Estimated by a model fitted to DFT

ML-r2SCAN+rVV10 gives I4_1/amd Sn(110) deposited on R-3m Ti5Al2C3(0001) a work of interfacial separation of 3.3 J/m^2.
ML-r2SCAN+rVV10 predicts that P63/mmc TiSe(10-10) on P42/mnm RuIn3(101) (remark: this method failed a lab check: work of separation) has a work of interfacial separation of 1.6 J/m^2.
ML-r2SCAN+rVV10 predicts that P4/nmm LaSF(101) deposited on Fm-3m CaF2(110) has a work of interfacial separation of 0.7 J/m^2.
ML-r2SCAN+rVV10 gives La(001) on HfSiO4(101) (zircon structure) (remark: this method failed a lab check: a work of adhesion's change between two substrates) a work of separation (WoS) of 1.8 J/m^2.
ML-r2SCAN+rVV10 gives I4/mmm SnF4(001) deposited on Fm-3m LiF(100) a work of interfacial separation of 0.1 J/m^2.
ML-r2SCAN+rVV10 gives P63/mmc Ru(0001) on P4/mbm Hf3Si2(110) a work of interfacial separation of 5.3 J/m^2.
ML-r2SCAN+rVV10 predicts that P63/mmc Zn(0001) on Cmc21 Ag2GeS3(100) (remark: this method failed a lab check: work of separation) has a work of interfacial separation of 0.7 J/m^2.
ML-r2SCAN+rVV10 gives Pnma YScO3(001) on P213 OsSi(110) a work of interfacial separation of 2.1 J/m^2.